These calculated values have been blurred a little, so none is exact.

The value we adopt for the approximate r²SCAN+rVV10 work of separation of ZnS (110) (F-43m)/GeTe (11-20) (R3m) is 0.04 J/m².
For CuAu(101) on YOF(0001) (rhombohedral oxyfluoride structure) (remark: this method failed a lab check: a work of adhesion's change between two substrates), approximate r²SCAN+rVV10 gives the work of separation as about 0.40 J/m².
The value we adopt for the approximate r²SCAN+rVV10 work of separation of the interface between Y (0001) and α-cristobalite-type SiO₂ (101) (remark: this method failed its lab check) is 0.84 J/m².
When I41/amd YSi2(101) on R-3m Bi2Te3(0001) (remark: this method failed a lab check: work of separation) is treated with approximate r²SCAN+rVV10, the work of separation is 1.08 J/m².
For WN (10-10) (P-6m2)/As₂Te₃ (100) (C2/m) (remark: this method failed a lab check: work of separation), approximate r²SCAN+rVV10 gives the work of separation as about 0.64 J/m².
Q: What is the approximate r²SCAN+rVV10 work of separation for ZnGeN₂ (010) (Pna2₁)/AlGa₃N₄ (010) (Cm) [wurtzite (11-20)]? A: 4.27 J/m².
What does approximate r²SCAN+rVV10 give for the work of separation of Pm-3m BaSnO3(100) on P21/c As2Se3(010)? about 0.27 J/m².
Here the work of separation for Cmcm HfSi2(001) on P-31m Ta2N(11-2-1) is given by approximate r²SCAN+rVV10 as about 3.7 J/m².
With the approximate r²SCAN+rVV10 functional, the work of separation for ZrMo₂ (110) (Fd-3m)/Ca₂Si (011) (Pnma) (remark: this method failed a lab check: work of separation) works out to 2.76 J/m².
We consider F-43m BN(110) on P3121 GeO2(10-11), for which the approximate r²SCAN+rVV10 work of separation is 1.74 J/m².
With the approximate r²SCAN+rVV10 functional, the work of separation for BeSe (110) (F-43m)/Rb₂PtC₂ (10-10) (P-3m1) works out to about 0.37 J/m².
For NbIr (110) (P4/mmm)/PtP₂ (100) (Pa-3) (remark: this method failed a lab check: work of separation), the work of separation at the approximate r²SCAN+rVV10 level of theory is 4.30 J/m².
